Surrogate-model predictions

ML-estimated r2SCAN+rVV10 gives I4/mmm HfH2(101) on P42/mnm RuO2(101) a work of interfacial separation of 3.88 J m-2.
ML-estimated r2SCAN+rVV10 gives NiSi (011) (MnP type) with an Y (0001) overlayer (remark: this method has passed no lab check, and failed one on pairs that react) a work of separation (WoS) of 3.46 J m-2.
ML-estimated r2SCAN+rVV10 gives CdSiAs2 (110) covered by MoSi2 (001) (remark: this method failed a lab check: work of separation) a work of interfacial separation of 1.36 J m-2.
ML-estimated r2SCAN+rVV10 gives WSi2 (101) covered by Mo (110) a work of interfacial separation of 4.33 J m-2.